Estimated by a model fitted to DFT

Task: estimate the estimated HSE06 result for the Sn_Mo-W_Mo complex in bulk 2H-MoS2.
Answer: neutral-state association energy -0.16 eV

Task: estimate the ML-estimated HSE06 result for F on O's site next to a vacancy of Mg in rock-salt MgO.
Answer: complex binding energy with E_F at mid-gap 1.36 eV

Q: What does ML-estimated HSE06 give for a vacancy on the Ga sublattice immediately neighbouring substitutional Y on the Ga site in β-Ga2O3 (remark: shallow levels aren't counted)?
A: The E_C − ε(0/-1) is 2.61 eV.

Task: estimate the estimated HSE06 result for tantalum replacing a gallium atom next to zinc in place of one gallium atom in wurtzite GaN.
Answer: neutral binding energy 3.29 eV